Output of a DFT surrogate

Crystal; Space group; Method; Remark; Result
a-Tb₀.₆Be₀.₄O₁.₃/4H-SiC gate stack; -; ML-r2SCAN with hybrid band edges; "a learned potential made the glass; this method failed a lab check; 4f levels left out"; ΔE_c (Tb₀.₆Be₀.₄O₁.₃ relative to 4H-SiC) 0.50 eV
amorphous Si₀.₉₇Mg₀.₀₃O₁.₉₇; -; ML-DFT-r2SCAN; a learned potential made the glass; energy of formation (E_form) -2.92 eV/atom
amorphous Si₀.₁₈Sb₀.₀₅Te₀.₇₂Se₀.₀₅; -; ML-r2SCAN+D3; a learned potential made the glass; energy of formation (E_form) 0.02 eV/atom
amorphous Ta₀.₄₈Al₀.₃₈Ge₀.₁₄O₂.₀₅; -; ML-DFT-HSE06; a learned potential made the glass; estimated band gap including tail states 4.84 eV
trigonal Ba3 Mn1 O9 Th2; P3̄m1; ML-DFT-HSE06; -; high-frequency dielectric constant 4.53
cubic Ho3 S4; I4̄3d; ML-r2SCAN, quasi-harmonic to first order; -; α_V/3 at 300 K (r2SCAN) 19.1 ppm/K
rhombohedral Ba1 Sb2 Th1; R3̄m; ML-DFT-r2SCAN; -; estimated E_gap 0.24 eV
Sn(100) on WO3(−101) (monoclinic tungsten trioxide structure); -; ML-r2SCAN+rVV10 with HSE06 band edges; -; Schottky barrier Φ_n 0.00 eV